Surrogate-model predictions

crystal & method & remark & work of interfacial separation [J m-2] \\
\hline
cubic ZnS (110)/orthorhombic Sb$_{2}$S$_{3}$ (101) & ML-predicted r2SCAN+rVV10 & - & 0.29 \\
cubic ZrMo$_{2}$ (110)/orthorhombic CaTiO$_{3}$ (001) & ML-predicted r2SCAN+rVV10 & this method failed a lab check: work of separation & 2.59 \\
cubic HfRu (110)/hexagonal Si$_{3}$N$_{4}$ (10-10) & ML-predicted r2SCAN+rVV10 & this method failed a lab check: work of separation & 3.7 \\
Fm-3m Au(110) on Fm-3m Ni(110) & ML-predicted r2SCAN+rVV10 & - & 3.05 \\